Estimated by a model fitted to DFT

ML-predicted r2SCAN+rVV10 predicts that a film of RuO2(100) (P42/mnm) on SnSb2Te4(0001) (R-3m) (remark: this method failed a lab check: work of separation) has a work of separation of 0.32 J/m².
ML-predicted r2SCAN+rVV10 gives Rh(111) on a TaN-ended ε-Fe2N-type Ta2N(10−11) substrate (remark: this method has passed no lab check, and failed one on pairs that react) a work of separation of 3.96 J/m².